Properties predicted by machine learning for possibly hypothetical materials (not calculations)

When ZrNi on AlAs(110) is calculated with ML-r2SCAN, the areal energy density of the interface is 0.3 J m-2.
We ran ML-r2SCAN+rVV10 on the TiAl-terminated antiperovskite-type Ti₃AlN (001)–CuAu (101) interface (remark: this method failed a lab check) and found that its interface separation energy is 3.2 J m-2.
We ran ML-r2SCAN on the (101) surface plane of NbYB₃ [Cmcm, #63] and found that its vacuum work function is 3.4 eV.
When Pb on Bi's site in SrMg2Bi2 [C2/m] (in the growth that favours it most) is calculated with ML-r2SCAN with HSE06 band edges (remark: further charges may be stable), the midgap formation energy is 0.3 eV.
We ran ML-r2SCAN on CuGaHfS4 [P4122] and found that its bulk modulus B is 89 GPa.
When Mn₂SnO₆ [Pbcn, #60] is calculated with ML-r2SCAN, the orientation-averaged linear expansion coefficient α(300 K) is 5 10⁻⁶/K.
We ran ML-PBEsol on the (001) surface plane of Bi₅In₂Ni₃ [P2₁/m, #11] and found that its vacuum work function is 4.1 eV.
We ran ML-r2SCAN on CoAlRa₂I₂O₁₂ [P312, #149] and found that its formation energy is -1.7 eV per atom.